Machine-learning estimates, not calculations

surrogate r2SCAN+rVV10 gives a Cmcm Nb₂B₃(010)/Fm3̄m DyH₂(110) stack a work of separation W_sep of 2.26 J m⁻².
surrogate r2SCAN+rVV10 gives a Pm3̄m ZrRh₃(100)/P6₃/mmc Lu(101̄0) stack a work of separation W_sep of 5.07 J m⁻².
surrogate r2SCAN+rVV10 predicts that a Pnma Ni₂Ge(100)/Pm3̄m CoAl(110) stack has a work of separation W_sep of 3.34 J m⁻².
surrogate r2SCAN+rVV10 predicts that an I4/mcm W₅Si₃(100)/Pm3̄n Cr₃Si(100) stack has a work of separation W_sep of 3.54 J m⁻².
surrogate r2SCAN+rVV10 gives a Cmcm CaAg(001)/Fd3̄m Si(111) stack (remark: this method failed a lab check: work of separation) a work of separation W_sep of 2.4 J m⁻².
surrogate r2SCAN+rVV10 predicts that a Pnma YCrO₃(100)/P6₃mc BeO(101̄0) stack has a work of separation W_sep of 1.18 J m⁻².
surrogate r2SCAN+rVV10 gives a P6₃/mmc Ti₃AlC₂(0001)/P6₃/mmc MoTe₂(0001) stack (remark: this method failed a lab check: work of separation) a work of separation W_sep of 2.09 J m⁻².
surrogate r2SCAN+rVV10 predicts that a Fd3̄m LiZn(111)/P6₃/mmc La(0001) stack has a work of separation W_sep of 1.47 J m⁻².